A fitted model's guesses for known or invented materials (not first-principles results)

* TeGe(10-12) slab in P6<sub>3</sub>/mmc: ML-r²SCAN surface energy 0.22 J/m2
* LaNb<sub>7</sub>O<sub>19</sub>(20-21) slab in P321: ML-r²SCAN surface energy 1.03 J/m2
* Sr<sub>2</sub>Nb<sub>5</sub>P<sub>3</sub>O<sub>22</sub>(101) slab in P-4: ML-r²SCAN surface energy 0.83 J/m2
* Y2Ga3 in Fdd2, (100) surface: ML-r²SCAN surface energy 1.21 J/m2
* Ho<sub>4</sub>AsS<sub>3</sub>(310) slab in Pm-3m: ML-PBEsol surface energy 0.88 J/m2
* Rb<sub>3</sub>GaAsP(010) slab in Ibam: ML-r2SCAN+rVV10 surface energy 0.23 J/m2
* AgBTe<sub>2</sub>(110) slab in I-42d: ML-r²SCAN surface energy 0.20 J/m2
* CaMo<sub>3</sub>Se<sub>4</sub>(100) slab in P-1: ML-r2SCAN+rVV10 surface energy 0.61 J/m2
* TaZr<sub>4</sub>N<sub>5</sub>(110) slab in I4/mmm: ML-r²SCAN surface energy 1.55 J/m2
* Mg<sub>2</sub>OsAg(310) slab in Fm-3m: ML-r²SCAN surface energy 1.37 J/m2
* Ca<sub>2</sub>OClF(100) slab in I-4m2: ML-r²SCAN surface energy 0.51 J/m2
* Sm4Bi4TeSe10S in Cmc21, (010) surface: ML-r2SCAN+rVV10 surface energy 0.50 J/m2
* TiO in C2/m, (010) surface: ML-r²SCAN surface energy 1.35 J/m2
* In<sub>3</sub>SiO<sub>6</sub>(2-1-13) slab in R3: ML-r²SCAN surface energy 0.44 J/m2
* TmS<sub>2</sub>(100) slab in C2/m: ML-r2SCAN+D4 surface energy 0.59 J/m2
* Sc<sub>3</sub>Zn<sub>2</sub>Pd<sub>3</sub>(11-22) slab in P6<sub>3</sub>/mcm: ML-r²SCAN surface energy 1.37 J/m2
* Rb2BiNbO6 in P4mm, (110) surface: ML-r²SCAN surface energy 0.75 J/m2
* Ba<sub>5</sub>O<sub>2</sub>(PO<sub>4</sub>)<sub>2</sub>(111) slab in P-1: ML-r2SCAN+U surface energy 0.54 J/m2
* Mg<sub>3</sub>RuO<sub>4</sub>(110) slab in I4/mmm: ML-r²SCAN surface energy 1.27 J/m2
* La<sub>3</sub>Al(100) slab in I4/mmm: ML-r²SCAN surface energy 0.85 J/m2
* Nd<sub>2</sub>Ga<sub>3</sub>Co<sub>8</sub>Ge<sub>2</sub>Au<sub>6</sub>(100) slab in Pm: ML-r²SCAN surface energy 1.03 J/m2
* Al<sub>3</sub>Zn<sub>3</sub>Si<sub>2</sub>(111) slab in Cmm2: ML-r²SCAN surface energy 0.77 J/m2
* Sc<sub>8</sub>P<sub>4</sub>S<sub>3</sub>(21-30) slab in P6<sub>3</sub>mc: ML-PBEsol surface energy 1.20 J/m2
* PtO<sub>2</sub>(110) slab in P2<sub>1</sub>/c: ML-r²SCAN surface energy 1.62 J/m2